Output of a DFT surrogate for real and hypothetical materials (not first-principles results):

[ML-r²SCAN with HSE06 band edges] InBi/ZnSe (110) stack (remark: this method failed a lab check): electron injection barrier = 1.0 eV
[ML-r²SCAN with HSE06 band edges] Ag3Sb/CdTe (001) stack (remark: this method failed a lab check): electron injection barrier = 0.4 eV
[ML-r²SCAN with HSE06 band edges] ScGe/GaP (110) stack (remark: this method failed a lab check): electron injection barrier = 1.1 eV
[ML-r²SCAN with HSE06 band edges] Mg2Er/AlGaSb2 (001) stack (remark: this method failed a lab check; 4f levels left out): electron injection barrier = 0.2 eV
[ML-r²SCAN with HSE06 band edges] ScIn3 on O-terminated diamond(111) (remark: this method failed a lab check): electron injection barrier = 4.1 eV
[ML-r²SCAN with HSE06 band edges] HfW2/GaN (0001) stack (remark: this method failed a lab check): electron injection barrier = 0.7 eV
[ML-r²SCAN with HSE06 band edges] PdSn4/AlGaN2 (000-1) stack (remark: this method failed a lab check): electron injection barrier = 2.2 eV
[ML-r²SCAN with HSE06 band edges] RhTe2/ZnTe (001) stack (remark: this method failed a lab check): electron injection barrier = 1.7 eV
[ML-r²SCAN with HSE06 band edges] Sc5Si3/N-terminated diamond (100) stack (remark: this method failed a lab check): electron injection barrier = 3.5 eV
[ML-r²SCAN with HSE06 band edges] Nb2Se/Si (111) stack, with Ti segregated at the interface (remark: this method failed a lab check): electron injection barrier = 0.3 eV
[ML-r²SCAN with HSE06 band edges] Pd2Ga/Si (110) stack (remark: this method failed a lab check): electron injection barrier = 0.6 eV
[ML-r²SCAN with HSE06 band edges] CrB/Si (111) stack, with Ga segregated at the interface (remark: this method failed a lab check): electron injection barrier = 0.6 eV
[ML-r²SCAN with HSE06 band edges] YCu5/6H-SiC (000-1) stack (remark: this method failed a lab check): electron injection barrier = 1.7 eV
[ML-r²SCAN with HSE06 band edges] YRh2/AlGaN2 (000-1) stack (remark: this method failed a lab check): electron injection barrier = 1.1 eV
[ML-r²SCAN with HSE06 band edges] HfAl3/Ge (110) stack (remark: this method failed a lab check): electron injection barrier = 0.5 eV
[ML-r²SCAN with HSE06 band edges] Au3Cu/ZnO (000-1) stack (remark: this method failed a lab check): electron injection barrier = 0.9 eV
[ML-r²SCAN with HSE06 band edges] V3Pt/Si (100) stack, with P segregated at the interface (remark: this method failed a lab check): electron injection barrier = 0.5 eV
[ML-r²SCAN with HSE06 band edges] Rh2Sn/ZnO (0001) stack (remark: this method failed a lab check): electron injection barrier = 0.0 eV
[ML-r²SCAN with HSE06 band edges] Sc2Pt on 4H-SiC(0001) (remark: this method failed a lab check): electron injection barrier = 1.1 eV
[ML-r²SCAN with HSE06 band edges] VRh3/diamond (110) stack (remark: this method failed a lab check): electron injection barrier = 4.3 eV
[ML-r²SCAN with HSE06 band edges] WC/Si (111) stack (remark: this method failed a lab check): electron injection barrier = 0.5 eV
[ML-r²SCAN with HSE06 band edges] VB2/Si (100) stack (remark: this method failed a lab check): electron injection barrier = 0.5 eV
[ML-r²SCAN with HSE06 band edges] YPt3/O-terminated diamond (100) stack (remark: this method failed a lab check): electron injection barrier = 3.8 eV
[ML-r²SCAN with HSE06 band edges] Nb3Te4/4H-SiC (000-1) stack (remark: this method failed a lab check): electron injection barrier = 1.7 eV